Surrogate-model predictions

compound  space group  system  method  remark  result
rutile SnO2  P4_2/mnm  complex of K on the Sn site and an interstitial vanadium atom  surrogate HSE06  -  binding energy Eb for Fermi energy at the valence band edge (> 0 is attractive) 0.95 eV
monoclinic HfO2  -  Cd on Hf's site next to interstitial Cr  ML-HSE06  -  binding energy of the pair in charge state -3 -0.02 eV
hexagonal GaN  -  F interstitial beside Na in place of one Ga atom  surrogate HSE06  -  complex binding energy, Na_Ga(-2) + F_i(-1) → Na_Ga–F_i(-3) -0.28 eV
hexagonal La2O3  P-3m1  complex of one Al atom in place of a host La atom and the Mg-on-La substitution at nearest-neighbour separation  ML-estimated HSE06  shallow levels aren't counted  -1/-2 level below the conduction band minimum 0.26 eV
diamond-cubic Ge  Fd-3m  1NN complex of the I_Ge substitutional defect with a single Zn atom replacing Ge  ML-estimated HSE06  -  charge-neutral pair binding energy 2.86 eV
cubic Y2O3  Ia-3  one As atom in place of a host O atom as a nearest neighbour of Ge on the Y sublattice  estimated HSE06  shallow levels aren't counted  transition level above valence band (0/-2) 4.16 eV
ZB InP  -  substitutional Ta on the In site immediately neighbouring a single S atom replacing P  ML-HSE06  -  binding energy associated with S_P(+1) + Ta_In(0) → S_P–Ta_In(+1) 0.32 eV
CaF2  Fm-3m  S migration by the vacancy mechanism, fluorite-type, on F's site, paired with a vacancy of F, charge +2  surrogate r2SCAN  -  migration barrier 1.56 eV
α-Al2O3  R-3c  C_Al substitution next to interstitial Cu  estimated HSE06  -  binding energy when E_F lies at mid-gap 1.25 eV
Y3Al5O12  -  0 state of S in interstitial configuration, garnet  ML-predicted r2SCAN  -  rate-limiting migration barrier 0.85 eV
rutile GeO2  -  C_O-Fe_i pair  ML-predicted HSE06  shallow levels aren't counted  0/-1 charge-state transition energy above the VBM 3.43 eV
4H-SiC  -  nearest-neighbour configuration of a single Mg atom replacing Si and the Se-on-C substitution  ML-predicted HSE06  shallow levels aren't counted  +2/+1 ionization level above the VBM 0.04 eV
beta-Si3N4  -  nearest-neighbor pair of a vacant N site and Ga on the Si site  ML-predicted HSE06  shallow levels aren't counted  -1/-2 charge-state transition energy above the VBM 3.96 eV
LiTaO3  R3c  -1 state of the interstitial H atom, rhombohedral  estimated r2SCAN  -  long-range migration barrier 0.76 eV
cubic GaSb  -  nearest-neighbour pair of a single N atom replacing Sb and the H_i defect  ML-estimated HSE06  shallow levels aren't counted  E_C − ε(+1/-1) 0.25 eV
zinc-blende CdTe  -  B-on-Cd substitution with interstitial Te as its nearest neighbour  surrogate HSE06  -  binding energy, neutral complex from neutral partners 0.52 eV
C  Fd-3m  single Be atom replacing C next to a single Ag atom replacing C  ML-predicted HSE06  shallow levels aren't counted  ε(+1/0) − E_V 0.78 eV
rutile TiO2  P42/mnm  Cu occupying one Ti site paired with the O vacancy at nearest-neighbour distance  ML-HSE06  -  binding energy for all-neutral constituents 5.29 eV
zinc-blende GaAs  -  Y-on-Ga substitution paired with Si at a site normally held by As at nearest-neighbour distance  surrogate HSE06  shallow levels aren't counted  (0/-1) level measured from the valence band maximum 0.24 eV
ZrO2  P21/c  Pd migration by the interstitial mechanism, monoclinic, charge +1  ML-predicted HSE06  -  activation energy for migration 2.72 eV
α-BeO  -  Si in place of one Be atom beside In at a Be site  surrogate HSE06  shallow levels aren't counted  (+3/+1) level measured from the valence band maximum 5.27 eV
Si2N2O  Cmc21  C interstitial adjacent to Sn substituting for Si  ML-HSE06  shallow levels aren't counted  transition level below conduction band (-2/-4) 0.4 eV
zinc-blende AlAs  F-43m  V_Al-Na_i complex  surrogate HSE06  shallow levels aren't counted  ε(+1/0) measured down from the conduction band edge 1.81 eV
In0.5Ga0.5As, with In and Ga in alternate (001) planes (the real alloy is mostly random)  -  Mo(i)^+3  ML-estimated HSE06  -  hopping barrier for long-range diffusion 1.32 eV